Estimated by a model fitted to DFT

## V3B2(110) grown on Be(10-11)
ML-r²SCAN+rVV10 results
work per unit area to separate the interface into two free surfaces: 4.4 J m-2

## Re(0001) grown on Nb6C5(021)
ML-r²SCAN+rVV10 results
work per unit area to separate the interface into two free surfaces: 4.2 J m-2